Estimates for ideal, clean interfaces

We ran ML-r2SCAN+rVV10 on Pd(110) on top of TaN(10$\bar{1}$0) (P$\bar{6}$m2) and found that its work of separation is 2.66 J/m².
We ran ML-r2SCAN+rVV10 on NaNO$_{3}$(10$\bar{1}$1) on top of MgSiN$_{2}$(010) and found that its work of separation is 0.73 J/m².
When Pd$_{7}$Se$_{2}$(100) on top of TaB$_{2}$(0001) is calculated with ML-r2SCAN+rVV10, the work of separation is 4.25 J/m².
When MgB$_{2}$(10$\bar{1}$1) on top of Ta$_{5}$B$_{6}$(010) is calculated with ML-r2SCAN+rVV10, the work of separation is 4.17 J/m².